Estimates, from a fitted model

Each compound, then its ML-estimated forbidden gap [eV]
Cu1.75Ni0.25O, 2.41
BaY2CdS5, 2.55
Sc1.98Ga0.02O3 [C2/m], 5.95
Ca2Gd6Bi4S3O14, 2.14
Ga8Ta7Te22, 0.20
AgGaGe0.9Sn0.1S4, 2.82
LiTaTeO6, 3.76
AgRbSe, 1.41
Si0.99Ge0.01, 1.11
OsAs0.98P0.02S [P21/c, no. 14], 1.29
Cs2Ca3Sn2O8, 4.14
silver tetrachloroaluminate, 4.93
Ca0.8Sr0.2CuO2, 1.34
ZnAg2GeTe4, 0.80
Ce8Bi2S15 [I41cd, no. 110], 1.50
Li0.9CaC0.1N [Pnma], 2.32
Cs6CdTe4, 2.68
CuIn0.96Ga0.04S2, 1.52
AgRbS, 2.07
Cu0.03Cs0.97PbCl3, 2.78
HfS0.14Te1.86, 0.31
La6MoO12, 3.10
La0.1In2Bi2.9Se7I, 1.24
Cd0.1Zn0.9In2Se4, 1.82